orthorhombic Ag3Au2Rh (Fddd, no. 70) was studied in ML-r²SCAN, where its optical reflectivity R at 633 nm equals 65.0 %.
Mn3Pt (Cmcm) was studied in ML-r²SCAN, where its optical reflectivity R at 633 nm equals 51.3 %.
tetragonal IrPdTa2 (I4/mmm, no. 139) was studied in ML-r²SCAN, where its optical reflectivity R at 633 nm equals 59.0 %.
Within ML-r²SCAN, trigonal Ga3Hf2Pt2Sn (P3m1, no. 156) is found to have an optical reflectivity R at 633 nm of 53.3 %.